Estimates, from a fitted model

Columns: ML-estimated forbidden gap [electron volts]; ML-estimated Debye temperature θ_D [kelvins]; ML-estimated atomic volume [Å³]; ML-estimated bulk modulus [GPa]; ML-estimated Young's modulus [GPa]
Ba3CdSe4 is 2.68 190 31.9 41 53
CeOS2Sb is 0.97 260 21.3 68 75
Zn(GdS2)2 is 2.88 270 23.2 68 75
Al3GaAuN5 is 2.55 560 11.29 190 253
Tl2AgSbBr6 is 2.20 120 32.2 20 20.6
Zn0.94Mg0.06Cu2SiS4 is 3.05 360 18.29 90 92
As0.5BN0.5 is 1.85 790 10.37 190 340
In2Bi4Se8XeF4 is 1.11 160 24.4 31 40.3
CuGa0.08In0.92Te2 is 1.01 200 29.3 43 52
Al1.8Co0.2NiO4 is 3.35 700 9.43 210 241
AgAl3Sb2Se2 is 1.52 240 26.3 56 59
Zn3Fe4SiO11 is 2.20 540 10.59 180 173
CsTi0.7Si0.3P2Te8 is 0.65 130 34.7 15 20.4
TeBi0.9Ga0.1Cl is 0.81 150 31.8 27 28.1
FeGa2.73Al0.27 is 0.39 400 15.80 100 174
Eu3Bi1.84Sb2.16S9 is 1.13 220 25.5 43 54
Ag2GeS2.76O0.24 is 1.99 200 21.6 51 40.4
Ba1.98Ca1.86La0.02MnSe2O2 is 2.15 240 23.1 56 76
NaLuSe2 is 3.21 240 24.6 44 69
Ca0.9Cd0.1O is 5.71 580 13.82 120 178
Fm-3m Ba0.1Kr0.9 is 9.60 79 46.0 5.2 5.8
Cs2Zn0.06Be0.94Se2H4O2 (#66) is 3.87 180 19.59 16 21.1
Li0.8Fe1.6Se1.5S0.5 is 0.82 230 19.48 36 47.4
NaAs3F10 is 5.85 220 15.46 16 23.5
BaS0.1Se0.9 is 3.31 210 35.3 42 58
Ba3Sc3SI3O14 is 3.81 300 16.95 63 73
NaDyTe2 is 2.12 190 31.5 31 47.5
FeZnMo2.55Ti0.45O8 is 1.06 460 11.00 160 169
GeTeSe is 1.06 170 29.5 21 30.4
Y2AlSbO7 is 5.26 600 11.59 190 267
Rb2Zn3S4 is 3.82 250 24.0 34 48.6
LaSe0.1S1.9 is 2.36 300 23.5 71 89